Estimated by a model fitted to DFT

surrogate HSE06 gives Y on Hf's site next to interstitial K in monoclinic HfO2 in P21/c a pair binding energy (positive = bound) for EF = Ev + Eg/2 of 0.35 eV.